Values estimated by a neural network for known or invented materials

compound & functional & remark & Young's modulus [GPa] \\
\hline
glassy Sc0.57Hf0.43O1.715 & ML-r2SCAN+rVV10 & a learned potential made the glass & 144 \\
amorphous Mg40Zn36Ga15Co9 oxide & ML-r2SCAN+rVV10 & a learned potential made the glass & 106 \\
glassy B0.75Li0.16Si0.09O1.385 & ML-r2SCAN+rVV10 & a learned potential made the glass & 40.7 \\
glassy Zn0.71Ge0.18Sn0.11O1.29 & ML-r2SCAN+rVV10 & a learned potential made the glass & 93 \\
glassy Si0.66Al0.2La0.14O1.83 & ML-r2SCAN+rVV10 & a learned potential made the glass & 72 \\
amorphous B49In7Si29Te15 & ML-r2SCAN+rVV10 & a learned potential made the glass & 85 \\
glassy aluminum yttrium calcium oxynitride (Y/(Al+Y+Ca) = 0.21, Ca/(Al+Y+Ca) = 0.14, N/(N+O) = 0.17) & ML-r2SCAN+rVV10 & a learned potential made the glass & 126 \\
glassy Hf0.78Sc0.22O1.89 & ML-r2SCAN+rVV10 & a learned potential made the glass & 148 \\
glassy Ge0.26Se0.6S0.14 & ML-r2SCAN+rVV10 & a learned potential made the glass & 13.0 \\
glassy silicon aluminum oxynitride (Al/(Si+Al) = 0.2, N/(N+O) = 0.23) & ML-r2SCAN+rVV10 & a learned potential made the glass & 114 \\
amorphous Sb14Te41Se45 & ML-r2SCAN+rVV10 & a learned potential made the glass & 18.1 \\
glassy Zr0.46Sr0.31Si0.15Nb0.08O1.73 & ML-r2SCAN+rVV10 & a learned potential made the glass & 86 \\
amorphous Bi93Ge7 oxide & ML-r2SCAN+rVV10 & a learned potential made the glass & 41.7 \\
glassy B-H-Si (28 at.% H and 5 at.% Si, balance B, 1.526 g/cc) & ML-r2SCAN+rVV10 & a learned potential made the glass & 82 \\
amorphous In55Ga39Sn6 oxide & ML-r2SCAN+rVV10 & a learned potential made the glass & 113 \\
glassy Al0.52Fe0.18H0.3 (2.031 g/cc) & ML-r2SCAN+rVV10 & a learned potential made the glass & 105 \\
amorphous Fe60P19Nb21 & ML-r²SCAN & a learned potential made the glass; the modulus is about 15% above a fully relaxed glass's & 152 \\
glassy bismuth yttrium calcium oxynitride (Y/(Bi+Y+Ca) = 0.31, Ca/(Bi+Y+Ca) = 0.19, N/(N+O) = 0.17) & ML-r2SCAN+rVV10 & a learned potential made the glass & 59 \\
glassy Y0.53Bi0.47O1.5 & ML-r2SCAN+rVV10 & a learned potential made the glass & 67 \\
amorphous Co73Si12Ta7B8 & ML-r²SCAN & a learned potential made the glass; the modulus is about 15% above a fully relaxed glass's & 174 \\
glassy Ga0.15As0.19Se0.66 & ML-r2SCAN+rVV10 & a learned potential made the glass & 19.1 \\
glassy Nb0.73Si0.27O2.365 & ML-r2SCAN+rVV10 & a learned potential made the glass & 61 \\
amorphous Ga39H29W32 at 2.100 g/cm³ & ML-r2SCAN+rVV10 & a learned potential made the glass & 128 \\
glassy Sb0.23B0.23Se0.48S0.06 & ML-r2SCAN+rVV10 & a learned potential made the glass & 21.3 \\